ML-r2SCAN+rVV10 gives a HfGeTe4 (010)/rhombohedral LaAlO3 (01-12) junction (remark: this method failed a lab check) a W_sep of 0.66 J/m².

ML-DFT (r2SCAN) gives Zn2CdS3 (R3, no. 146) (remark: without LO-TO splitting) a maximum zone-center phonon frequency (no LO-TO splitting) of 324 cm^-1.

ML-DFT (r2SCAN) predicts that Sr3B2N4 (P2_12_12_1, no. 19) has a valence-band hole effective mass of 6.4 m0.

ML-DFT (r2SCAN) predicts that the (111) surface of Fe5Ir12Ru12 (Pmma) has a surface energy per unit area of 2.85 J/m².